Estimated by a model fitted to DFT

When P63/mmc Nb2GaC(0001) on Im-3m Nb(111) is calculated with ML-predicted r²SCAN+rVV10, the interfacial work of separation is 4.22 J/m².

When P-421m AgYTe2(101) on Pnma GeS(100) is calculated with ML-predicted r²SCAN+rVV10, the interfacial work of separation is 0.34 J/m².

We ran ML-predicted r²SCAN+rVV10 on monoclinic Lu₂WO₆(101)/rhombohedral Ga₂O₃(01-12) and found that its interfacial work of separation is 2.19 J/m².

We ran ML-predicted r²SCAN+rVV10 on MAX-phase V₂GaC(0001)/tetragonal CuAlSe₂(103) (remark: this method failed a lab check: work of separation) and found that its interfacial work of separation is 2.91 J/m².

When Cu(111) on In2O3(11−20) (corundum structure) is calculated with ML-predicted r²SCAN+rVV10 (remark: this method failed a lab check: a work of adhesion's change between two substrates), the interfacial work of separation is 1.5 J/m².

We ran ML-predicted r²SCAN+rVV10 on tetragonal SrGa₄(112)/matlockite-type CaHBr(001) (remark: this method failed a lab check: work of separation) and found that its interfacial work of separation is 0.25 J/m².

When rhombohedral Y₂C(0001)/rhombohedral BaSiF₆(11-20) is calculated with ML-predicted r²SCAN+rVV10 (remark: this method failed a lab check: work of separation), the interfacial work of separation is 0.68 J/m².

When L12 Ni₃Si(100)/cubic Ti₂C(100) is calculated with ML-predicted r²SCAN+rVV10, the interfacial work of separation is 4.35 J/m².

When F-43m AlAs(100) on Fm-3m BaS(100) is calculated with ML-predicted r²SCAN+rVV10, the interfacial work of separation is 0.75 J/m².

We ran ML-predicted r²SCAN+rVV10 on monoclinic GdNbO₄(110)/B1 NaI(100) and found that its interfacial work of separation is 0.53 J/m².

We ran ML-predicted r²SCAN+rVV10 on orthorhombic LaRhO₃(110)/orthorhombic AlGaN₂(100) [wurtzite (11-20)] and found that its interfacial work of separation is 2.13 J/m².

When trigonal NiTe₂(0001)/orthorhombic InS(010) is calculated with ML-predicted r²SCAN+rVV10 (remark: this method failed a lab check: work of separation), the interfacial work of separation is 0.35 J/m².

When Fe(110) on top of Bi₂O₃(010) (bismite type) is calculated with ML-predicted r²SCAN+rVV10 (remark: this method failed a lab check: a work of adhesion's change between two substrates), the interfacial work of separation is 1.35 J/m².

We ran ML-predicted r²SCAN+rVV10 on cubic V₃Sn(100)/tetragonal Ta₅Ge₃(110) and found that its interfacial work of separation is 4.14 J/m².

We ran ML-predicted r²SCAN+rVV10 on hexagonal Pt₂Si₃(10-10)/face-centered cubic Rh(111) and found that its interfacial work of separation is 3.72 J/m².

When orthorhombic Ru₅Si₃(110)/tetragonal ZnSiAs₂(110) is calculated with ML-predicted r²SCAN+rVV10 (remark: this method failed a lab check: work of separation), the interfacial work of separation is 2.83 J/m².